Estimates, from a fitted model

# ML-estimated band gap [eV]; ML-estimated formation enthalpy [eV per atom]; ML-estimated Debye temperature θ_D [K]
Ho2Al4CN6 = 3.48 -1.51 591
Cs2AgBiBr0.12Cl5.88 = 2.73 -1.51 159
Fe1.2Co0.8BiN3 = 0.50 0.10 335
Cd0.84Mn0.16Te = 1.75 -0.50 153
Gd0.45Sm0.55ScO3 = 5.57 -3.88 509
Li0.5SiPb1.6625In0.0875S4 = 2.20 -0.76 209
K2Sn0.25Si0.75Au2S4 = 2.91 -0.82 150
H2MnO5S0.75Se0.25 = 4.36 -1.51 368